Surrogate-model predictions

PbBr$_2$(001) covered by NiAl(110) | ML-r2SCAN+rVV10 (remark: this method failed a lab check: work of separation) | ideal work of separation: 0.46 J/m2
LaPb$_3$(110) covered by BaAg$_5$(0001) | ML-r2SCAN+rVV10 | ideal work of separation: 1.43 J/m2
Cu$_3$Al(021) covered by ZrGe$_2$(010) | ML-r2SCAN+rVV10 | ideal work of separation: 2.64 J/m2
trigonal Si$_3$N$_4$(10$\bar{1}$0) covered by LaRh$_2$(100) | ML-r2SCAN+rVV10 (remark: this method failed a lab check: work of separation) | ideal work of separation: 3.17 J/m2
Pd(001) on W5Si3(101) (W5Si3 structure) | ML-r2SCAN+rVV10 (remark: this method has passed no lab check, and failed one on pairs that react) | ideal work of separation: 4.48 J/m2
I41/amd HfSiO4(100) on Fm-3m PbSe(110) | ML-r2SCAN+rVV10 | ideal work of separation: 0.9 J/m2
Pnma K2SO4(100) on Cmc21 Ge2ON2(110) | ML-r2SCAN+rVV10 | ideal work of separation: 0.96 J/m2
P63/mmc K3P(10-10) on C2/m NiPS3(001) | ML-r2SCAN+rVV10 | ideal work of separation: 0.6 J/m2
TlF$_3$(101) covered by trigonal La$_2$O$_3$(0001) | ML-r2SCAN+rVV10 | ideal work of separation: 2.01 J/m2
tetragonal BaTiO$_3$(100) covered by FeRh(110) | ML-r2SCAN+rVV10 (remark: this method failed a lab check: work of separation) | ideal work of separation: 2.01 J/m2
Pt$_2$Ge$_3$(100) covered by ThGe(100) | ML-r2SCAN+rVV10 | ideal work of separation: 2.49 J/m2
ScSb(100) covered by ScSe(100) | ML-r2SCAN+rVV10 | ideal work of separation: 0.58 J/m2
Fm-3m Mg2Sn(111) on P-3m1 CaCd2As2(10-11) | ML-r2SCAN+rVV10 | ideal work of separation: 0.83 J/m2
trigonal Pr$_2$O$_3$(0001) covered by Ag$_2$GeS$_3$(010) | ML-r2SCAN+rVV10 | ideal work of separation: 1.13 J/m2
ZrGe$_2$(021) covered by PtCoO$_2$(01$\bar{1}$2) | ML-r2SCAN+rVV10 | ideal work of separation: 1.95 J/m2
Ba$_2$PbO$_4$(001) covered by Ba$_2$OTe(001) | ML-r2SCAN+rVV10 | ideal work of separation: 0.44 J/m2
Fd-3m HfW2(111) on Fm-3m Li3Sb(111) | ML-r2SCAN+rVV10 (remark: this method failed a lab check: work of separation) | ideal work of separation: 2 J/m2
Sr$_2$In$_2$O$_5$(100) covered by WC(10$\bar{1}$0) | ML-r2SCAN+rVV10 (remark: this method failed a lab check: work of separation) | ideal work of separation: 2.19 J/m2
P-43m Cu3TaSe4(110) on F-43m YNiBi(110) | ML-r2SCAN+rVV10 | ideal work of separation: 1.2 J/m2
InSe(0001) [P6$_3$/mmc] covered by WTe$_2$(001) | ML-r2SCAN+rVV10 (remark: this method failed a lab check: work of separation) | ideal work of separation: 0.26 J/m2
In$_4$Sn$_3$O$_{12}$(001) covered by TaSi$_2$(0001) | ML-r2SCAN+rVV10 (remark: this method failed a lab check: work of separation) | ideal work of separation: 2.22 J/m2
InN(11$\bar{2}$0) covered by MnPt(110) | ML-r2SCAN+rVV10 (remark: this method failed a lab check: work of separation) | ideal work of separation: 2.37 J/m2
PrCd(111) covered by AlTi$_4$N$_3$(0001) | ML-r2SCAN+rVV10 | ideal work of separation: 2.64 J/m2
P4/mmm TiAlN2(001) [rock salt (100)] on Fm-3m AcH2(110) | ML-r2SCAN+rVV10 | ideal work of separation: 1.26 J/m2
rhombohedral Ga$_2$O$_3$(10$\bar{1}$1) covered by HoTe(100) | ML-r2SCAN+rVV10 (remark: this method failed a lab check: work of separation) | ideal work of separation: 1.83 J/m2
P6/mmm Li3N(11-20) on Pnma MoO3(100) | ML-r2SCAN+rVV10 | ideal work of separation: 1.65 J/m2
KGa$_3$(112) covered by Cs$_2$HgO$_2$(001) | ML-r2SCAN+rVV10 | ideal work of separation: 0.41 J/m2
TiN(001) on RuB$_2$(110) | ML-r2SCAN+rVV10 (remark: this method has passed no lab check, and failed one on pairs that react) | ideal work of separation: 2.04 J/m2
Pd$_4$S(001) covered by HfSi(110) | ML-r2SCAN+rVV10 | ideal work of separation: 4.06 J/m2
KCl(100) covered by TaB$_2$(10$\bar{1}$1) | ML-r2SCAN+rVV10 (remark: this method failed a lab check: work of separation) | ideal work of separation: 0.51 J/m2
VN(100) covered by Ti$_5$Si$_4$(001) | ML-r2SCAN+rVV10 | ideal work of separation: 2.84 J/m2
Gd$_2$BiO$_2$(001) covered by fcc Co(100) | ML-r2SCAN+rVV10 | ideal work of separation: 2.82 J/m2